# Learned estimates of DFT results for real and hypothetical materials

ML-r2SCAN run on magnesium pyrosulfate (space group P1) finished: predicted band gap = 6.49 eV
ML-r2SCAN run on ScMg2 (311) surface (space group Fd-3m) finished: work function = 3.56 eV
ML-r2SCAN run on MgZnPN3 (space group Cc), at 300 K finished: isotopically pure lattice thermal conductivity = 28.6 W/(m K)
ML-HSE06 + spin-orbit coupling run on Mg0.8125Zn0.1875S/ZnSe on GaAs0.5P0.5(110) (remark: this method failed a lab check) finished: electron barrier from the first layer into the second = -0.37 eV
ML-r2SCAN and r2SCAN+rVV10 run on Cs4MgTl4Sn8 (space group Immm) finished: static permittivity = 18.6
an ML model of a learned potential run on amorphous As95Y5 oxide finished: density = 3.60 g/cm³
ML-r2SCAN with HSE06 band edges run on V2Ga5 on AlSb (001) (remark: this method failed a lab check) finished: electron barrier = 1.02 eV
ML-r2SCAN+U and HSE06 run on Cu8Fe2O5(AsO4)4 (space group C2) finished: static permittivity = 11.4
ML-r2SCAN run on Na4Rh3VS8 (space group R-3m), neutral sodium vacancy (Vac_Na), Na-rich finished: defect formation energy = 2.40 eV
ML-r2SCAN with HSE06 band edges run on MgEr on Si (001) (remark: this method failed a lab check; 4f levels left out) finished: electron barrier = 0.09 eV
ML-HSE06 + spin-orbit coupling run on In0.3125Al0.6875As0.1875P0.8125/Al0.0625In0.9375P on GaAs(110) (remark: this method failed a lab check) finished: hole barrier from the first layer into the second = -0.41 eV
ML-r2SCAN run on melt-quenched amorphous Hf0.88Ta0.07Nb0.05O2.06 (remark: a learned potential made the glass) finished: static dielectric constant = 19.6